Properties predicted by machine learning for known or invented materials (not calculations):

We ran ML-RPBE on a Ni$_{3}$CsO(110) slab [Pm-3m] and found that its S adsorption energy (RPBE) is -1.9 eV.